{"formula": "Cd2ZnS3", "sg": "Imm2, no. 44", "case": "absolute temperature 300 K", "xc": "ML-r²SCAN+rVV10", "lattice thermal conductivity κ_l in the absence of isotopic disorder [W/m·K]": 10.2}